# Values estimated by a neural network for real and hypothetical materials

Q: What does ML-HSE06, on the structure from r²SCAN give for NaGa₂(N₃)N₂ [Cmc2₁, No. 36]?
A: The electronic permittivity in HSE06 is 3.67.

Q: What does ML-PBEsol+U give for Ca₃Fe₂O₆ [I4/mmm, No. 139]?
A: The electronic permittivity is 5.15.

Task: estimate the ML-HSE06 hybrid DFT result for Mg₂ZrWO₆ [I4mm, No. 107].
Answer: electronic permittivity 4.48

Task: estimate the ML-r2SCAN meta-GGA result for YZr₅Si₅O₂₀(PO₄) [P1, No. 1].
Answer: electronic permittivity 3.37

Task: estimate the ML-r2SCAN meta-GGA result for Sr₂VO₄Cl [P1̄, No. 2].
Answer: electronic permittivity 3.12

Task: estimate the ML-r²SCAN and r²SCAN+rVV10 result for AsNS₂ [P1, No. 1].
Answer: electronic permittivity 4.99

Q: What does ML-r²SCAN+U and HSE06 give for KFeGaF₆ [C2/c, No. 15]?
A: The electronic permittivity is 1.98.

Task: estimate the ML-HSE06 hybrid DFT result for Y2Sb6TeSe6S5 [P-1].
Answer: electronic permittivity 11.2